According to ML-r2SCAN, Ca2Cu6Sr (P6/mmm) has a solar-weighted absorptance of an optically thick sample of 36.3 %.
According to ML-r2SCAN, CaHf4Pt5 (P4/mmm) has a solar-weighted absorptance of an optically thick sample of 38.5 %.
At the ML-r2SCAN level, AlCa9Ga3Mg2Si6 (P1) shows a solar-weighted absorptance of an optically thick sample of 54.1 %.
According to ML-r2SCAN, BaOs2P2 (I4/mmm) has a solar-weighted absorptance of an optically thick sample of 57.2 %.
At the ML-r2SCAN level, MgPdZr2 (R3c) shows a solar-weighted absorptance of an optically thick sample of 38.6 %.
According to ML-r2SCAN, AcCo2Si2 (P4/nmm) has a solar-weighted absorptance of an optically thick sample of 46.4 %.
At the ML-r2SCAN level, C3NVZr3 (R3m) shows a solar-weighted absorptance of an optically thick sample of 49.9 %.
According to ML-r2SCAN, AgF3Ta4 (Pmmm) has a solar-weighted absorptance of an optically thick sample of 49.7 %.
At the ML-r2SCAN level, Nb6S3SbTi2 (C2/m) shows a solar-weighted absorptance of an optically thick sample of 40.4 %.
At the ML-r2SCAN level, Cu4La10SnZn (P21) shows a solar-weighted absorptance of an optically thick sample of 36.5 %.
According to ML-r2SCAN, Ag7Al5La (Imm2) has a solar-weighted absorptance of an optically thick sample of 32.4 %.
At the ML-r2SCAN level, Sn5Ti2 (P4/mbm) shows a solar-weighted absorptance of an optically thick sample of 39.4 %.
According to ML-r2SCAN, AlIr2LaTi (I-4m2) has a solar-weighted absorptance of an optically thick sample of 44.5 %.
According to ML-r2SCAN, Ag3P2Rh5Sc2Ti3Zr3 (P-6m2) has a solar-weighted absorptance of an optically thick sample of 43.9 %.
According to ML-r2SCAN, Ga2Hf3 (P3m1) has a solar-weighted absorptance of an optically thick sample of 48.3 %.
According to ML-r2SCAN, ScNb2Mg6 (P6/mmm) has a solar-weighted absorptance of an optically thick sample of 37.9 %.
According to ML-r2SCAN, InMg2NiSr (Imm2) has a solar-weighted absorptance of an optically thick sample of 32.0 %.
At the ML-r2SCAN level, Sr2In5Cu4Ir (C2/m) shows a solar-weighted absorptance of an optically thick sample of 34.3 %.
According to ML-r2SCAN, AgGe4Sr2Zn3 (P-4m2) has a solar-weighted absorptance of an optically thick sample of 41.4 %.
According to ML-r2SCAN+rVV10, AsRu2Sb6 (C2/m) has a solar-weighted absorptance of an optically thick sample of 50.9 %.
According to ML-r2SCAN, GaO4Zn (I422) has a solar-weighted absorptance of an optically thick sample of 68.1 %.
According to ML-r2SCAN, CoMn2Pt (Pmm2) has a solar-weighted absorptance of an optically thick sample of 42.1 %.
At the ML-r2SCAN level, SrNiCu11 (C2/m) shows a solar-weighted absorptance of an optically thick sample of 30.0 %.
At the ML-r2SCAN level, Al3SnSr2 (R-3m) shows a solar-weighted absorptance of an optically thick sample of 34.3 %.
According to ML-r2SCAN, As6Au3Sr2 (P-62m) has a solar-weighted absorptance of an optically thick sample of 57.1 %.
At the ML-r2SCAN level, CoP2U (P4/nmm) shows a solar-weighted absorptance of an optically thick sample of 44.1 %.
According to ML-r2SCAN, Pd3TiZr3 (P21/m) has a solar-weighted absorptance of an optically thick sample of 38.8 %.
At the ML-r2SCAN level, C4HfSc2Ta (P2/m) shows a solar-weighted absorptance of an optically thick sample of 47.5 %.
According to ML-r2SCAN+rVV10, SeSr2 (P-3m1) has a solar-weighted absorptance of an optically thick sample of 66.8 %.
According to ML-r2SCAN, ScHfZnC (Pmmm) has a solar-weighted absorptance of an optically thick sample of 49.9 %.
According to ML-r2SCAN, Ag5GeRh6 (Cmmm) has a solar-weighted absorptance of an optically thick sample of 33.4 %.
According to ML-r2SCAN, Fe3Pd7Cu2 (R-3m) has a solar-weighted absorptance of an optically thick sample of 32.8 %.